Task: estimate the ML-r²SCAN+rVV10 with HSE06 band edges result for the SrN6(011) [Fddd]/CdSe(11-20) [P63mc] heterointerface.
Answer: valence band step from CdSe to SrN6 -1.19 eV

Q: What does ML-r²SCAN+rVV10 with HSE06 band edges give for Fd-3m Si(100) on P4/nmm LaSF(101), fit 3?
A: The valence band step from LaSF to Si is 1.91 eV.

Task: estimate the ML-r²SCAN+rVV10 with HSE06 band edges result for the ScF3(110) [Pm-3m]/YScAs2(100) [P-4m2] [zincblende (110)] heterointerface, fit 2.
Answer: valence band step from YScAs2 to ScF3 -6.37 eV

Q: What does ML-r²SCAN+rVV10 with HSE06 band edges give for the SrTe(100) [Fm-3m]/Y2Si2O7(110) [C2/m] heterointerface?
A: The valence band step from Y2Si2O7 to SrTe is 3.39 eV.

Q: What does ML-r²SCAN+rVV10 with HSE06 band edges give for the InGaSb2(100) [P-4m2] [zincblende (110)]/BaGa4O7(001) [C2/c] heterointerface?
A: The valence band step from BaGa4O7 to InGaSb2 is 3.08 eV.

Q: What does ML-r²SCAN+rVV10 with HSE06 band edges give for the Cu3TaTe4(100) [P-43m]/RbSmSe2(10-14) [R-3m] heterointerface (remark: 4f levels left out)?
A: The valence band step from RbSmSe2 to Cu3TaTe4 is 0.28 eV.

Task: estimate the ML-r²SCAN+rVV10 with HSE06 band edges result for the RuAs2(010) [Pnnm]/InSb(110) [F-43m] heterointerface.
Answer: valence band step from InSb to RuAs2 -0.69 eV

Q: What does ML-r²SCAN+rVV10 with HSE06 band edges give for the BaS(100) [Fm-3m]/RbDyO2(10-11) [R-3m] heterointerface (remark: 4f levels left out)?
A: The valence band step from RbDyO2 to BaS is 1.25 eV.

Task: estimate the ML-r²SCAN+rVV10 with HSE06 band edges result for Fm-3m PbSe(111) on Pnma BaCO3(101).
Answer: valence band step from BaCO3 to PbSe 2.99 eV

Q: What does ML-r²SCAN+rVV10 with HSE06 band edges give for the LiTa3O8(010) [C2/c]/Lu2Ti2O7(100) [Fd-3m] heterointerface?
A: The valence band step from Lu2Ti2O7 to LiTa3O8 is -0.26 eV.

Q: What does ML-r²SCAN+rVV10 with HSE06 band edges give for the BaSe(100) [Fm-3m]/BP(110) [F-43m] heterointerface?
A: The valence band step from BP to BaSe is -0.17 eV.

Task: estimate the ML-r²SCAN+rVV10 with HSE06 band edges result for R-3c GaF3(0001) on R3m InSe(0001), fit 2.
Answer: valence band step from InSe to GaF3 -6.42 eV

Task: estimate the ML-r²SCAN+rVV10 with HSE06 band edges result for the ScNbO4(110) [P2/c]/GaAs(110) [F-43m] heterointerface.
Answer: valence band step from GaAs to ScNbO4 -3.74 eV

Q: What does ML-r²SCAN+rVV10 with HSE06 band edges give for P-3m1 SrMg2Sb2(10-11) on C2/c BiVO4(010)?
A: The valence band step from BiVO4 to SrMg2Sb2 is 2.96 eV.

Task: estimate the ML-r²SCAN+rVV10 with HSE06 band edges result for the TiS2(0001) [P-3m1]/Al2O3(0001) [R-3c] heterointerface, fit 2.
Answer: valence band step from Al2O3 to TiS2 1.17 eV

Task: estimate the ML-r²SCAN+rVV10 with HSE06 band edges result for the BaMg2Sb2(0001) [P-3m1]/TiO2(100) [P42/mnm] heterointerface.
Answer: valence band step from TiO2 to BaMg2Sb2 3.09 eV